A fitted model's guesses for known or invented materials (not first-principles results):

ML-DFT (r2SCAN) gives cubic Cd1 Er1 Ni4 (space group F-43m, No. 216) a bulk modulus of 153 GPa.

ML-r2SCAN+rVV10 and r2SCAN gives In$_{3}$Sb$_{2}$Se$_{5}$S$_{3}$ (space group P2$_{1}$2$_{1}$2$_{1}$) a hydrostatic charge coefficient d$_{h}$ (absolute value) of 0.1 pC/N.